ML-r²SCAN+rVV10 gives monoclinic Pd7Se2 (001)/cubic indium phosphide (110) (remark: this method failed a lab check) a W_sep of 2.0 J/m2.